Cu5 Mn3 Rh2 Te18 Ti8 (R3m) | ML-r2SCAN | volume magnetization μ0M 0.063 T